- Mg12W (space group Im-3), neutral V_W defect, W-rich: ML-r2SCAN total magnetic moment change ΔM 0.03 μ_B
- TaMnNb2 (space group P4/mmm), neutral V_Ta defect, Ta-rich: ML-r2SCAN total magnetic moment change ΔM 0.00 μ_B